Machine-learning estimates, not calculations

[ML-DFT-HSE06] beta-Si3N4, complex formed by arsenic incorporated on the silicon sublattice and boron incorporated on the silicon sublattice: complex binding energy (positive = bound) for (As_Si–B_Si) (q = -4) formed from As_Si (q = -3) + B_Si (q = -1) = -1.2 eV
[estimated DFT-r2SCAN] WS2 (space group No. 194), interstitial indium (In_i) diffusion, bulk 2H, charge state +1: migration barrier = 1.43 eV
[ML-estimated DFT-HSE06] 4H-SiC (space group P63mc), Be on Si's site next to Zn on C's site (remark: shallow levels aren't counted): (2-/3-) charge transition level below the CBM = 0.4 eV
[ML-estimated DFT-HSE06] bixbyite Y2O3, complex formed by aluminum incorporated on the yttrium sublattice and interstitial vanadium: complex binding energy (positive = bound) for (Al_Y–vanadium_i) (q = +2) formed from Al_Y (q = 0) + vanadium_i (q = +2) = 0.93 eV
[ML-DFT-HSE06] HfO2 (space group No. 14), interstitial manganese (Mn_i) diffusion, monoclinic, charge state 0: migration barrier = 2.67 eV
[ML-predicted DFT-HSE06] HfSiO4 (space group I41/amd), Ag on Hf's site next to Sn on Si's site: complex binding energy (positive = bound) for (Ag_Hf–Sn_Si) (q = +1) formed from Ag_Hf (q = +1) + Sn_Si (q = 0) = 0.33 eV
[ML-estimated DFT-HSE06] A-type La2O3, complex formed by aluminum incorporated on the lanthanum sublattice and interstitial nitrogen (remark: shallow levels aren't counted): (5+/3+) charge transition level above the VBM = 0.92 eV
[ML-estimated DFT-HSE06] wurtzite ZnO (space group P63mc), N on O's site next to interstitial F: complex binding energy (positive = bound) for Fermi level in the middle of the gap = 0.43 eV
[estimated DFT-HSE06] 2H-MoS2 (space group P63/mmc), Si on Mo's site next to Si on Mo's site (remark: shallow levels aren't counted): (-/2-) charge transition level above the VBM = 0.56 eV
[ML-estimated DFT-HSE06] rutile TiO2 (space group No. 136), complex formed by arsenic incorporated on the oxygen sublattice and calcium incorporated on the titanium sublattice (remark: shallow levels aren't counted): (-/2-) charge transition level above the VBM = 2.17 eV
[ML-estimated DFT-HSE06] cubic BAs (space group F-43m), Al on B's site next to Ga on B's site: complex binding energy (positive = bound) for neutral defects = -0.12 eV
[ML-estimated DFT-HSE06] c-BN, complex formed by aluminum incorporated on the boron sublattice and phosphorus incorporated on the boron sublattice: complex binding energy (positive = bound) for (Al_B–P_B) (q = +2) formed from Al_B (q = 0) + P_B (q = +2) = -0.03 eV
[ML-estimated DFT-r2SCAN] ZrO2 (space group No. 14), interstitial ruthenium (Ru_i) diffusion, monoclinic, charge state +3: migration barrier = 3.06 eV
[ML-predicted DFT-HSE06] MgO (space group No. 225), complex formed by nitrogen incorporated on the oxygen sublattice and interstitial beryllium: complex binding energy (positive = bound) for (N_O–Be_i) (q = +1) formed from N_O (q = -1) + Be_i (q = +2) = 2.28 eV
[ML-estimated DFT-HSE06] InGaZnO4 (space group No. 10), complex formed by aluminum incorporated on the indium sublattice and strontium incorporated on the zinc sublattice, long-range-ordered alloy (remark: shallow levels aren't counted): (+/0) charge transition level below the CBM = 2.63 eV
[surrogate DFT-HSE06] Si-I, complex formed by silver on a lattice site and interstitial iron: complex binding energy (positive = bound) for neutral defects = 1.07 eV
[estimated DFT-HSE06] Y3Al5O12 (space group No. 230), interstitial sulfur (S_i) diffusion, garnet, charge state +2: migration barrier = 1.29 eV
[ML-DFT-r2SCAN] ZnSe (space group No. 216), interstitial chromium (Cr_i) diffusion, zinc-blende, charge state +1: migration barrier = 0.48 eV
[ML-estimated DFT-HSE06] C (space group No. 227), complex formed by cadmium on a lattice site and silicon on a lattice site (remark: shallow levels aren't counted): (+/0) charge transition level above the VBM = 0.27 eV
[estimated DFT-HSE06] alpha-Al2O3 (space group No. 167), complex formed by beryllium incorporated on the aluminum sublattice and zirconium incorporated on the aluminum sublattice: complex binding energy (positive = bound) for (Be_Al–Zr_Al) (q = 0) formed from Be_Al (q = -1) + Zr_Al (q = +1) = 0.81 eV
[ML-estimated DFT-HSE06] wurtzite AlN (space group No. 186), complex formed by carbon incorporated on the aluminum sublattice and molybdenum incorporated on the aluminum sublattice (remark: shallow levels aren't counted): (3-/4-) charge transition level above the VBM = 5.38 eV
[ML-estimated DFT-r2SCAN] CaF2 (space group No. 225), interstitial indium (In_i) diffusion, fluorite-type, charge state +3: migration barrier = 2.09 eV
[estimated DFT-HSE06] cubic Sc2O3, complex formed by potassium incorporated on the scandium sublattice and lithium incorporated on the scandium sublattice (remark: shallow levels aren't counted): (0/-) charge transition level above the VBM = 1.34 eV
[estimated DFT-HSE06] zinc-blende InP, complex formed by selenium incorporated on the phosphorus sublattice and interstitial carbon: complex binding energy (positive = bound) for (Se_P–C_i) (q = +3) formed from Se_P (q = +1) + C_i (q = +2) = -0.73 eV
[surrogate DFT-HSE06] zircon-type ZrSiO4, complex formed by carbon incorporated on the zirconium sublattice and magnesium incorporated on the silicon sublattice: complex binding energy (positive = bound) for neutral defects = 2.1 eV
[ML-predicted DFT-HSE06] 2H-WSe2 (space group P63/mmc), vacancy of Se next to interstitial Ni (remark: shallow levels aren't counted): (0/-) charge transition level above the VBM = 1.13 eV
[estimated DFT-HSE06] SiO2 (space group No. 154), vacancy-assisted diffusion of substitutional bromine on oxygen sites, α-quartz, charge state +1: migration barrier = 4.89 eV
[ML-estimated DFT-HSE06] monoclinic Ga2O3, complex formed by calcium incorporated on the gallium sublattice and the oxygen vacancy: complex binding energy (positive = bound) for (Ca_Ga–V_O) (q = +1) formed from Ca_Ga (q = -1) + V_O (q = +2) = 1.34 eV
[ML-predicted DFT-HSE06] rutile SnO2 (space group P42/mnm), Ba on Sn's site next to F on O's site (remark: shallow levels aren't counted): (+/0) charge transition level above the VBM = 0.76 eV
[ML-predicted DFT-HSE06] bixbyite In2O3 (space group Ia-3), C on In's site next to interstitial N (remark: shallow levels aren't counted): (2+/0) charge transition level above the VBM = 1.75 eV
[surrogate DFT-HSE06] ordered Hf0.5Zr0.5O2 (space group No. 7), complex formed by fluorine incorporated on the oxygen sublattice and interstitial fluorine, long-range-ordered alloy (remark: shallow levels aren't counted): (2+/+) charge transition level above the VBM = 0.55 eV
[ML-estimated DFT-r2SCAN] Ge (space group No. 227), vacancy-assisted diffusion of substitutional palladium on germanium sites, diamond-cubic, charge state +1: migration barrier = 0.88 eV